Estimated by a model fitted to DFT

Q: What does estimated r²SCAN+rVV10 give for Pd4Se(001) (P-42_1c) grown on Co2MnSn(100) (Fm-3m)?
A: The work of separation is 4 J/m².

Task: estimate the estimated r²SCAN+rVV10 result for Fm-3m TaC(100) on P63/mmc MnBi(10-10).
Answer: work of separation 0.8 J/m²

Q: What does estimated r²SCAN+rVV10 give for KErTe2(10-14) (R-3m) grown on CaP(10-10) (P-62m)?
A: The work of separation is 0.9 J/m².

Q: What does estimated r²SCAN+rVV10 give for SrHg(110) (Pm-3m) grown on GaN(11-20) (P6_3mc) (remark: this method failed a lab check: work of separation)?
A: The work of separation is 1.4 J/m².

Q: What does estimated r²SCAN+rVV10 give for NaBr(100) (Fm-3m) grown on CdS(10-10) (P6_3mc)?
A: The work of separation is 0.3 J/m².

Task: estimate the estimated r²SCAN+rVV10 result for P63/mcm Hf5Ge3(0001) on F-43m GaAs(111)B (remark: this method failed a lab check: work of separation).
Answer: work of separation 2.8 J/m²

Task: estimate the estimated r²SCAN+rVV10 result for Fe(100) (Im-3m) grown on Y3Ge4(001) (Cmcm).
Answer: work of separation 2.9 J/m²

Task: estimate the estimated r²SCAN+rVV10 result for the interface between Ce(001) and orthorhombic perovskite-structured LaGaO3(120) (remark: this method failed a lab check: a work of adhesion's change between two substrates).
Answer: work of separation 2.2 J/m²

Task: estimate the estimated r²SCAN+rVV10 result for P42/mnm IrO2(101) on P63/mmc Ti2AlN(0001).
Answer: work of separation 6.3 J/m²

Q: What does estimated r²SCAN+rVV10 give for P-6m2 LiPd(10-11) on Fm-3m TaC(100)?
A: The work of separation is 2 J/m².

Q: What does estimated r²SCAN+rVV10 give for P63/mmc PtSb(10-10) on P6/mmm SrPd5(10-10)?
A: The work of separation is 2.5 J/m².

Task: estimate the estimated r²SCAN+rVV10 result for Ti2AlC(0001) (P6_3/mmc) grown on Sr2NBr(10-14) (R-3m) (remark: this method failed a lab check: work of separation).
Answer: work of separation 0.9 J/m²

Q: What does estimated r²SCAN+rVV10 give for Pb(100) (Fm-3m) grown on Co2FeAl(111) (Fm-3m)?
A: The work of separation is 2.4 J/m².

Task: estimate the estimated r²SCAN+rVV10 result for V3S(110) (I-42m) grown on Tm(10-11) (P6_3/mmc).
Answer: work of separation 2.7 J/m²

Q: What does estimated r²SCAN+rVV10 give for Cu(100) (Fm-3m) grown on AgAlO2(10-10) (P6_3/mmc) (remark: this method failed a lab check: work of separation)?
A: The work of separation is 1.6 J/m².

Q: What does estimated r²SCAN+rVV10 give for Fm-3m Cu(100) on R-3m LiCoO2(10-14) (remark: this method failed a lab check: work of separation)?
A: The work of separation is 1.6 J/m².